Machine-learning estimates, not calculations

At the surrogate DFT-HSE06 level, the N_{Te}–P_{Te} center in CdTe (cadmium telluride) (remark: shallow levels aren't counted) shows a (0/-2) defect level above the top of the valence band of 0.52 eV.
At the estimated DFT-HSE06 level, Na on W's site next to Zn on W's site in 2H-WSe2 (P63/mmc) (remark: shallow levels aren't counted) shows a (-1/-2) defect level above the top of the valence band of 0.89 eV.
At the ML-predicted DFT-HSE06 level, the Al_{Y}–Sc_{Y} center in cubic Y2O3 (remark: shallow levels aren't counted) shows a (-1/-2) defect level above the top of the valence band of 5.44 eV.
According to ML-estimated DFT-HSE06, the Ga_{Si}–Sr_{C} center in 4H-SiC (remark: shallow levels aren't counted) has a (+1/0) defect level above the top of the valence band of 1.46 eV.
At the ML-DFT-HSE06 level, a pair made of a Fe-on-Si substitution and an interstitial vanadium atom in low quartz (SiO2) (remark: shallow levels aren't counted) shows a (+2/+1) defect level above the top of the valence band of 0.16 eV.
At the ML-predicted DFT-HSE06 level, the Mn_{Hf}–Co_{i} center in monoclinic HfO2 (P2_1/c, no. 14) (remark: shallow levels aren't counted) shows a (+4/+3) defect level above the top of the valence band of 0.26 eV.
According to estimated DFT-HSE06, the Sn_{Al}–Ti_{Al} center in theta-Al2O3 (remark: shallow levels aren't counted) has a (+1/0) defect level above the top of the valence band of 4.94 eV.
According to ML-DFT-HSE06, the Ba_{In}–Se_{P} center in InP (indium phosphide) (remark: shallow levels aren't counted) has a (+1/0) defect level above the top of the valence band of 0.01 eV.
According to estimated DFT-HSE06, the Vac_{Si}–Co_{i} center in Si (remark: shallow levels aren't counted) has a (0/-1) defect level above the top of the valence band of 0.68 eV.
At the ML-predicted DFT-HSE06 level, Mo on Ti's site next to a vacancy of Ti in anatase TiO2 (I41/amd) (remark: shallow levels aren't counted) shows a (-2/-3) defect level above the top of the valence band of 3.47 eV.
At the ML-estimated DFT-HSE06 level, the Re_{Si}–W_{Hf} center in zircon-type HfSiO4 (remark: shallow levels aren't counted) shows a (+2/+1) defect level above the top of the valence band of 3.15 eV.
At the ML-predicted DFT-HSE06 level, the P_{Sn}–Si_{Sn} center in rutile SnO2 (P4_2/mnm, no. 136) (remark: shallow levels aren't counted) shows a (+2/+1) defect level above the top of the valence band of 0.5 eV.
According to ML-DFT-HSE06, the W_{Ga}–K_{i} center in GaN (gallium nitride) (remark: shallow levels aren't counted) has a (+2/+1) defect level above the top of the valence band of 2.34 eV.
According to surrogate DFT-HSE06, As on N's site next to Ge on Al's site in wurtzite AlN (P63mc) (remark: shallow levels aren't counted) has a (+3/+2) defect level above the top of the valence band of 0.04 eV.
At the ML-estimated DFT-HSE06 level, Hf on Zr's site next to a vacancy of O in HfZrO4 (Pc) (an ordered alloy) (remark: shallow levels aren't counted) shows a (-1/-2) defect level above the top of the valence band of 5.08 eV.
At the ML-DFT-HSE06 level, the Mg_{B}–Sn_{B} center in zinc-blende BN (remark: shallow levels aren't counted) shows a (+1/0) defect level above the top of the valence band of 0.51 eV.
According to estimated DFT-HSE06, the F_{O}–Mn_{i} center in bixbyite In2O3 (remark: shallow levels aren't counted) has a (+4/+3) defect level above the top of the valence band of 0.91 eV.
According to ML-estimated DFT-HSE06, the Cl_{O}–N_{i} center in alpha-BeO (remark: shallow levels aren't counted) has a (+2/+1) defect level above the top of the valence band of 2.01 eV.
According to ML-predicted DFT-HSE06, the F_{O}–Sn_{Ge} center in hexagonal GeO2 (remark: shallow levels aren't counted) has a (+1/-1) defect level above the top of the valence band of 3.76 eV.
According to ML-DFT-HSE06, the O_{In}–Sr_{Ga} center in InGaZnO4 (indium gallium zinc oxide) (P2/m, no. 10) (an ordered alloy) (remark: shallow levels aren't counted) has a (-1/-2) defect level above the top of the valence band of 2.67 eV.
According to ML-predicted DFT-HSE06, Ga on Si's site next to Te on N's site in beta-Si3N4 (P63/m) (remark: shallow levels aren't counted) has a (0/-2) defect level above the top of the valence band of 5.2 eV.
According to ML-predicted DFT-HSE06, the Ta_{Sc}–Ti_{Sc} center in C-type Sc2O3 (remark: shallow levels aren't counted) has a (-2/-3) defect level above the top of the valence band of 5.69 eV.
At the ML-predicted DFT-HSE06 level, the C_{O}–Mg_{La} center in A-type La2O3 (remark: shallow levels aren't counted) shows a (-2/-3) defect level above the top of the valence band of 3.88 eV.
At the surrogate DFT-HSE06 level, Mg on La's site next to Ti on Al's site in rhombohedral LaAlO3 (R-3c) (remark: shallow levels aren't counted) shows a (+2/+1) defect level above the top of the valence band of 0.17 eV.